# Estimates from a network trained on simulations for possibly hypothetical materials

According to ML-r2SCAN shifted to the HSE06 gap, MgO24P6Ti4 [R-3] has a direct absorption edge (α = 1 μm⁻¹) of 4.55 eV.
According to ML-r2SCAN+U shifted to the HSE06 gap, MnCaF4 [Pmn21] has a direct absorption edge (α = 1 μm⁻¹) of 6.82 eV.